Approximate values: calculated results with some random noise added.

For a system consisting of a-Ti0.50Si0.50/Si interface model 11 with As_Si in plane 4 (site 2, 4 Si in the first shell), the approximate r²SCAN (VASP, unrelaxed) ΔE_seg (bulk reference) is about -0.30 eV.
This section concerns an amorphous Ti0.50Si0.50 contact on Si (sample 18) with C in place of the Si atom at site 12 in the film (adjacent to 8 Ti and 1 Si), whose ΔE_seg (bulk reference) in approximate r²SCAN (Ansatz, unrelaxed) is 0.0 eV.
In this work, the ΔE_seg (bulk reference) for S substituting for Ge in the amorphous Ti0.62(Si,Ge)0.38 contact film on Si0.5Ge0.5 (site 8, 9 Ti neighbors, sample 3) at the approximate r²SCAN (VASP, relaxed, force limit: 0.01) level is about -3.1 eV.
Applied to Ga for Si in plane 4 (site 1, with 4 Si as neighbours) at a contact of amorphous Ti0.50Si0.50 on Si, sample 11, approximate r²SCAN (VASP, relaxed) gives the ΔE_seg (bulk reference) as -0.8 eV.
Approximate r²SCAN (VASP, relaxed) predicts the ΔE_seg (bulk reference) for an amorphous Ti0.50Si0.50 contact on Si (sample 23) with Sb in place of the Si atom at site 4 in the film (adjacent to 8 Ti and 1 Si) to be -0.6 eV.
